# ML estimates for materials that may not exist (not calculations)

Crystal & Theory & Remark & Result \\
\hline
Bi$_{12}$GeO$_{20}$(110)/ZrS$_2$(0001) heterojunction & ML-r²SCAN+rVV10 with HSE06 band edges & - & valence band offset E$_v$(Bi$_{12}$GeO$_{20}$) − E$_v$(ZrS$_2$) 0.46 eV \\
PbClF(001)/InP(100) heterojunction & ML-r²SCAN+rVV10 with HSE06 band edges & - & valence band offset E$_v$(PbClF) − E$_v$(InP) -2.74 eV \\
SnTe(100)/Mg$_2$Sn(110) heterojunction, fit 2 & ML-r²SCAN+rVV10 with HSE06 band edges & - & valence band offset E$_v$(SnTe) − E$_v$(Mg$_2$Sn) -0.07 eV \\
rhombohedral Ga$_2$O$_3$(01-12)/HfO$_2$(011) (Pbca) heterojunction & ML-r²SCAN+rVV10 with HSE06 band edges & - & valence band offset E$_v$(Ga$_2$O$_3$) − E$_v$(HfO$_2$) -0.24 eV \\
GaP(100)/triclinic HfZrO$_4$(110) [baddeleyite (110)] heterojunction & ML-r²SCAN+rVV10 with HSE06 band edges & - & valence band offset E$_v$(GaP) − E$_v$(HfZrO$_4$) 3.06 eV \\
K$_3$Bi(0001)/TiS$_2$(0001) heterojunction & ML-r²SCAN+rVV10 with HSE06 band edges & - & valence band offset E$_v$(K$_3$Bi) − E$_v$(TiS$_2$) 0.24 eV \\
Pmc21 AlInN2(100) [wurtzite (11-20)] on I-42d CuGaSe2(101) & ML-r²SCAN+rVV10 with HSE06 band edges & - & valence band offset E$_v$(AlInN$_2$) − E$_v$(CuGaSe$_2$) -0.93 eV \\
SrSnO$_3$(001)/Si(110) heterojunction & ML-r²SCAN+rVV10 with HSE06 band edges & - & valence band offset E$_v$(SrSnO$_3$) − E$_v$(Si) -3.27 eV \\
cubic CuI(111)B/GaAs(100) heterojunction, fit 2 & ML-r²SCAN+rVV10 with HSE06 band edges & - & valence band offset E$_v$(CuI) − E$_v$(GaAs) -0.15 eV \\
CoCr$_2$O$_4$(110)/GaSb(110) heterojunction & ML-r²SCAN+rVV10 with HSE06 band edges & - & valence band offset E$_v$(CoCr$_2$O$_4$) − E$_v$(GaSb) -2.02 eV \\
ZnO(11-20)/ZnF$_2$(100) heterojunction & ML-r²SCAN+rVV10 with HSE06 band edges & - & valence band offset E$_v$(ZnO) − E$_v$(ZnF$_2$) 1.79 eV \\
Fm-3m SrO(100) on P21/c LaTaO4(001) & ML-r²SCAN+rVV10 with HSE06 band edges & - & valence band offset E$_v$(SrO) − E$_v$(LaTaO$_4$) 0.59 eV \\
Cmcm YBO3(100) on P2/c GdTaO4(001) & ML-r²SCAN+rVV10 with HSE06 band edges & 4f levels left out & valence band offset E$_v$(YBO$_3$) − E$_v$(GdTaO$_4$) 0.28 eV \\
P21/m HfSe3(001) on Pnnm OsSb2(110) & ML-r²SCAN+rVV10 with HSE06 band edges & - & valence band offset E$_v$(HfSe$_3$) − E$_v$(OsSb$_2$) 0.10 eV \\
TaBO$_4$(110)/ThCl$_4$(101) heterojunction & ML-r²SCAN+rVV10 with HSE06 band edges & - & valence band offset E$_v$(TaBO$_4$) − E$_v$(ThCl$_4$) -1.12 eV \\
P21/c LaTaO4(001) on P2/c YTaO4(010) & ML-r²SCAN+rVV10 with HSE06 band edges & - & valence band offset E$_v$(LaTaO$_4$) − E$_v$(YTaO$_4$) 0.80 eV \\
SrCl$_2$(110)/Sb$_2$Se$_3$(100) heterojunction & ML-r²SCAN+rVV10 with HSE06 band edges & - & valence band offset E$_v$(SrCl$_2$) − E$_v$(Sb$_2$Se$_3$) -2.04 eV \\
KCl(110)/SrAl$_4$O$_7$(001) heterojunction & ML-r²SCAN+rVV10 with HSE06 band edges & - & valence band offset E$_v$(KCl) − E$_v$(SrAl$_4$O$_7$) -0.92 eV \\
ThCu$_2$P$_2$(0001)/hexagonal CdS(0001)A heterojunction & ML-r²SCAN+rVV10 with HSE06 band edges & - & valence band offset E$_v$(ThCu$_2$P$_2$) − E$_v$(CdS) 1.27 eV \\
MgAl$_2$O$_4$(100)/SrTiO$_3$(100) heterojunction & ML-r²SCAN+rVV10 with HSE06 band edges & - & valence band offset E$_v$(MgAl$_2$O$_4$) − E$_v$(SrTiO$_3$) -1.38 eV \\
P-1 Mg2V2O7(001) on Pmn21 Cu2MgSiS4(110) & ML-r²SCAN+rVV10 with HSE06 band edges & - & valence band offset E$_v$(Mg$_2$V$_2$O$_7$) − E$_v$(Cu$_2$MgSiS$_4$) -3.04 eV \\
BeSe(110)/RuS$_2$(100) heterojunction & ML-r²SCAN+rVV10 with HSE06 band edges & - & valence band offset E$_v$(BeSe) − E$_v$(RuS$_2$) 0.12 eV \\
ZrGeO$_4$(001)/BAsO$_4$(100) heterojunction & ML-r²SCAN+rVV10 with HSE06 band edges & - & valence band offset E$_v$(ZrGeO$_4$) − E$_v$(BAsO$_4$) 1.56 eV \\
MgAl$_2$O$_4$(100)/ZnAl$_2$O$_4$(100) heterojunction & ML-r²SCAN+rVV10 with HSE06 band edges & - & valence band offset E$_v$(MgAl$_2$O$_4$) − E$_v$(ZnAl$_2$O$_4$) -0.41 eV \\